Surrogate-model predictions

- Ba3SiO5(112) [I4/mcm]/K3AuO(110) [Pm-3m]: ML-estimated r²SCAN+rVV10 work of separation 1.21 J/m^2
- Pt3Sn(111) on a zircon-type YVO4(100) substrate: ML-estimated r²SCAN+rVV10 (remark: this method failed a lab check: a work of adhesion's change between two substrates) work of separation 0.63 J/m^2